According to ML-DFT-r2SCAN, orthorhombic SnMgBaS4 (Fdd2) has a predicted energy gap of 3.1 eV.
At the ML-DFT-r2SCAN level, orthorhombic TaLa3Li15N7 (Pmm2) shows a bulk modulus B of 46 GPa.
At the ML model of a dielectric-dependent hybrid + spin-orbit coupling level, Sr0.5Pb0.5HfO3/La0.5Y0.5Al0.25Sc0.75O3 on BaSnO3(001) (remark: this method failed a lab check) shows a VBM of Sr0.5Pb0.5HfO3 relative to La0.5Y0.5Al0.25Sc0.75O3 of 0.6 eV.
According to ML-r2SCAN with HSE06 band edges, 4H-SiC(000-1) covered by Ta2Co (remark: this method failed a lab check) has an electron barrier height of 1.5 eV.